| formula | space group | system | theory | remark | result |
|---|---|---|---|---|---|
| Cu$_2$RuO$_4$ | P2/m, No. 10 | (110)-oriented surface | ML-r2SCAN meta-GGA | - | *CO adsorption energy ΔE from r2SCAN -1.47 eV |
| Ca$_3$Bi$_4$Cr$_2$O$_{19}$ | R-3, No. 148 | - | ML-r2SCAN meta-GGA | - | B$_0$ 57 GPa |
| Rb2LiGa3F12 | R-3m | - | ML-r2SCAN meta-GGA | - | electron effective mass 0.57 m_0 |
| YGe/SiGe(110) Schottky junction | - | - | ML-r²SCAN with HSE06 band edges | this method failed a lab check | electron injection barrier 0.70 eV |